According to ML-r2SCAN, rhombohedral AlBiSr$_{2}$Te$_{2}$Se$_{3}$ [R$\bar{3}$] has a shear modulus of 15.0 GPa. At the ML-r2SCAN+U and HSE06 level, trigonal KFeS$_{2}$O$_{8}$ [P$\bar{3}$1c] shows an electronic permittivity of 2.73. At the ML-r2SCAN+rVV10 with HSE06 band edges level, the PZT 50/50 (100) [perovskite (110)]/gadolinium orthogallate (100) heterojunction (remark: 4f levels left out) shows a valence offset (film less substrate) of 1.10 eV. At the ML-r2SCAN+rVV10 with HSE06 band edges level, monolayer BiOI on Pt(111) (remark: this method failed a lab check) shows an electron barrier of -0.13 eV. According to ML-r2SCAN with HSE06 band edges, chlorine on the sulfur site ($\mathrm{Cl_{S}}$) in cubic IrPS [P2$_{1}$3] (under the most favorable growth conditions for the defect) (remark: further charges may be stable) has a formation energy with Fermi level in mid gap of 1.45 eV. According to ML-r2SCAN, tetragonal Zn$_{2}$SrP$_{2}$ [P4/mmm] (T/K = 300) has an isotopically pure lattice thermal conductivity of 4.3 W/(m K). According to ML-HSE06, hafnium on the copper site ($\mathrm{Hf_{Cu}}$) in orthorhombic In$_{3}$CuSe$_{5}$ [Fdd2] (remark: further charges may be stable) has a transition level above valence band (0/-1) of 1.47 eV. At the ML-r2SCAN with HSE06's shift level, glassy Si$_{18}$Se$_{44}$Te$_{38}$ (remark: a learned potential made the glass; this method failed a lab check) shows an estimated Tauc gap of 1.02 eV. At the ML-r2SCAN level, TiH2 on ZnO(000-1) shows an interface energy of -2.99 J/m². At the ML-r2SCAN level, a rhombohedral Re$_{3}$TiSc$_{2}$(10$\bar{1}$10) slab [R$\bar{3}$m] shows a surface energy of 2.57 J/m2. At the ML-RPBE level, the (0001) surface of SrScZn2Ga2 [P-3m1] shows an adsorption energy of OOH by RPBE of 1.60 eV. According to ML-r2SCAN, glassy Al$_{0.77}$Ba$_{0.19}$B$_{0.04}$O$_{0.808}$N$_{0.398}$ (remark: a learned potential made the glass) has a static dielectric constant of 10.4. According to ML-r2SCAN, triclinic Au$_{6}$PdMo$_{6}$In$_{4}$Ti$_{9}$ [P1] has a mean linear thermal expansion at 300 K of 9.1 ppm/K. According to ML-r2SCAN, monoclinic ordered Sr$_{0.5}$Ca$_{0.5}$AuSe$_{2}$O$_{6}$ [C2] has an electronic permittivity by r2SCAN of 3.65. At the ML-r2SCAN+rVV10 level, monoclinic Bi$_{13}$Sc$_{2}$Nd$_{6}$Sr$_{9}$ [P2$_{1}$/m] (remark: 4f levels left out) shows an estimated band gap of 0.00 eV. According to ML-r2SCAN+rVV10, Cmcm YGe3(001) on I41/a CaMoO4(001) (remark: this method failed a lab check) has a work of separation of 0.75 J/m². At the ML-r2SCAN+rVV10 with HSE06 band edges level, Ta(110) on Y2SiO5(−111) (X2 oxyorthosilicate structure) shows an electron barrier of 2.30 eV. At the ML-r2SCAN+rVV10 level, Ni(111) on BiOCl(001) (matlockite structure) (remark: this method failed a lab check) shows a work of separation of 0.52 J/m². At the ML-HSE06+SOC level, the interface of In$_{x}$Ga$_{1-x}$As (x = 0.875) with In$_{0.0625}$Ga$_{0.9375}$As$_{0.3125}$Sb$_{0.6875}$ on a (001) InP substrate (remark: this method failed a lab check) shows an electron barrier from the first layer into the second of 0.70 eV. According to ML-r2SCAN+U, MnTiHfO6 [P42nm] has a mean electron effective mass of 1.56 m_e. According to ML-r2SCAN+rVV10, monoclinic Ca$_{3}$Ba$_{3}$Sb$_{4}$P$_{2}$ [C2/c] has an estimated band gap of 0.34 eV. According to ML-r2SCAN, a tetragonal Zn$_{4}$Cu(123) slab [I4/m] has a work function of 4.48 eV. According to ML-r2SCAN+rVV10 with HSE06 band edges, the tin dioxide (110)/TiPtSn(110) heterojunction has a valence offset (film less substrate) of -2.83 eV. According to ML-r2SCAN, tetragonal GaZn$_{2}$F$_{8}$ [P4mm] (remark: without LO-TO splitting) has a highest zone-center phonon frequency of 598 cm-1.